{"formula": "film of rhombohedral Ag₃AsS₃(112̄0) on trigonal HfS₂(0001)", "xc": "ML-r2SCAN+rVV10 with HSE06 band edges", "VBO (Ag₃AsS₃ relative to HfS₂) [eV]": 1.5}